Estimated by a model fitted to DFT

With ML-HSE06 hybrid DFT, we obtain for a defect pair of interstitial iron and indium incorporated on the hafnium sublattice (Fe_i–In_Hf) in ordered Hf0.5Zr0.5O2 [Pc] (ordered alloy) a binding energy of the complex (energy released on pairing) for Fermi level at the host's own trapped hole's level of 0.66 eV. With ML-predicted HSE06 hybrid DFT, we obtain for a defect pair of silicon incorporated on the oxygen sublattice and aluminum incorporated on the titanium sublattice (SiO–AlTi) in rutile TiO2 [P42/mnm] a binding energy of the complex (energy released on pairing) for Al_Ti^{-1} + Si_O^{+2} → (Al_Ti–Si_O)^{+1} of 0.75 eV. With ML-predicted HSE06 hybrid DFT, we obtain for a defect pair of sulfur incorporated on the carbon sublattice and indium incorporated on the carbon sublattice (SC–InC) in 4H-SiC a binding energy of the complex (energy released on pairing) for In_C^{-1} + S_C^{0} → (In_C–S_C)^{-1} of 0.28 eV. With surrogate r2SCAN meta-GGA, we obtain for diffusion of interstitial tungsten in zincblende ZnS (3+ charge state) a migration barrier of 1.27 eV.